Ga4SnP10 (R3m, no. 160) was studied in ML-DFT-r2SCAN, where its estimated band-gap energy (incl. SOC) equals 0.43 eV.

Within ML-DFT-r2SCAN, Am2O2I (C2/m, no. 12) is found to have an estimated band-gap energy (incl. SOC) of 0.00 eV.

K3Bi2ScS6 (P21, no. 4) was studied in ML-r²SCAN+rVV10, where its estimated band-gap energy (incl. SOC) equals 1.55 eV.

ScLiGe (F-43m, no. 216) was studied in ML-DFT-HSE06, where its estimated band-gap energy (incl. SOC) equals 0.68 eV.

Ba2Sr2Pu3O10 (P213) was studied in ML-DFT-r2SCAN, where its estimated band-gap energy (incl. SOC) equals 0.84 eV.

Within ML-r²SCAN+U, Rb2Hf(PO4)2 (P-1, no. 2) is found to have an estimated band-gap energy (incl. SOC) of 5.61 eV.

Mg2HgSnTe3S (Cm, no. 8) was studied in ML-GW (G0W0 from HSE06), where its estimated band-gap energy (incl. SOC) equals 1.19 eV.

Within ML-DFT-r2SCAN, Ra2MgPoO6 (Fm-3m) is found to have an estimated band-gap energy (incl. SOC) of 0.82 eV.

Hf2ZnInCu (Immm, no. 71) was studied in ML-DFT-r2SCAN, where its estimated band-gap energy (incl. SOC) equals 0.00 eV.

Within ML-r²SCANh, Lu3Sb5O12 (Pmmn, no. 59) is found to have an estimated band-gap energy (incl. SOC) of 3.58 eV.

Within ML-DFT-r2SCAN, Y3S4 (C2/m, no. 12) is found to have an estimated band-gap energy (incl. SOC) of 0.01 eV.

Within ML-DFT-r2SCAN, Ca2AgZn16 (R3m, no. 160) is found to have an estimated band-gap energy (incl. SOC) of 0.00 eV.

Mg9As2Se6 (Cmcm, no. 63) was studied in ML-r²SCANh, where its estimated band-gap energy (incl. SOC) equals 2.36 eV.

MoB6O12 (R-3, no. 148) was studied in ML-DFT-HSE06, where its estimated band-gap energy (incl. SOC) equals 3.95 eV.

Ga2Ru2O7 (P21/c) was studied in ML-DFT-HSE06, where its estimated band-gap energy (incl. SOC) equals 1.67 eV.

CsRbIn2Te4 (P4/nbm, no. 125) was studied in ML-DFT-HSE06, where its estimated band-gap energy (incl. SOC) equals 1.58 eV.